ML-r²SCAN predicts that Ag8Fe3MgY11Ca2 (#139) has an interband part of Im ε(ω) at a photon energy of 1.25 eV of 21.7.
ML-r²SCAN gives GaZr2Te (#63) an interband part of Im ε(ω) at a photon energy of 1.25 eV of 18.1.
ML-r²SCAN predicts that Mg3Zn3GePd (#187) has an interband part of Im ε(ω) at a photon energy of 1.25 eV of 31.4.
ML-r²SCAN gives Zr4AgAsN2 (P-6m2) an interband part of Im ε(ω) at a photon energy of 1.25 eV of 34.4.
ML-r²SCAN predicts that Ba2TiSi6Tc2Pt3 (#47) has an interband part of Im ε(ω) at a photon energy of 1.25 eV of 19.6.
ML-r2SCAN+rVV10 predicts that Sn3Cu10In2Ce3Te16 (#6) has an interband part of Im ε(ω) at a photon energy of 1.25 eV of 7.6.
ML-r²SCAN gives PtMn3Y2Si4 (#115) an interband part of Im ε(ω) at a photon energy of 1.25 eV of 24.6.
ML-r²SCAN predicts that ZnYSi (#74) has an interband part of Im ε(ω) at a photon energy of 1.25 eV of 15.9.
ML-r2SCAN+rVV10 predicts that SnTe8 (#152) has an interband part of Im ε(ω) at a photon energy of 1.25 eV of 44.0.
ML-r²SCAN gives Cu2Sn6Mg (#136) an interband part of Im ε(ω) at a photon energy of 1.25 eV of 51.2.
ML-r²SCAN predicts that Ag6Sr2La (#191) has an interband part of Im ε(ω) at a photon energy of 1.25 eV of 19.3.
ML-r²SCAN predicts that SnGa2Cu7 (#139) has an interband part of Im ε(ω) at a photon energy of 1.25 eV of 14.1.